Estimated by a model fitted to DFT

Compound, Space group, Case, Functional, Result
m-HfO2, -, substitutional Al on the Hf site and interstitial N on neighbouring sites, surrogate HSE06, defect-pair binding energy for Al_Hf(-1) + N_i(-3) → Al_Hf–N_i(-4) -0.15 eV
MgO, Fm-3m, first-neighbour pair formed by interstitial H and the H_i defect, estimated HSE06, fixed-charge binding energy for H_i(-1) + H_i(+1) → H_i–H_i(0) 2.08 eV
Cu2O, Pn-3m, N replacing an O atom paired with a Sr atom occupying a Cu site, ML-estimated HSE06, fixed-charge binding energy for N_O(0) + Sr_Cu(+1) → N_O–Sr_Cu(+1) 0.29 eV
3C-SiC, -, Ba substituting for C in the first coordination shell of Cu occupying one Si site, ML-estimated HSE06, energy gain upon Ba_C(0) + Cu_Si(-2) → Ba_C–Cu_Si(-2) 2.41 eV
zinc-blende CdTe, F-43m, F on Te's site next to interstitial K, ML-estimated HSE06, binding energy (positive if they attract) (F_Te(-1) + K_i(+1) → F_Te–K_i(0)) 0.73 eV
β-Ga2O3, -, substitutional Lu on the Ga site and the V_Ga defect on neighbouring sites, ML-estimated HSE06, fixed-charge binding energy (q = -1) 0.38 eV
cubic BAs, -, one Sr atom in place of a host B atom as a nearest neighbour of O occupying one As site, ML-HSE06, pair binding energy (O_As(0) + Sr_B(0) → O_As–Sr_B(0)) 2.83 eV
B4 ZnO, -, B occupying one Zn site with interstitial Na as its nearest neighbour, ML-estimated HSE06, binding energy (positive if they attract) (B_Zn(+1) + Na_i(+1) → B_Zn–Na_i(+2)) -0.24 eV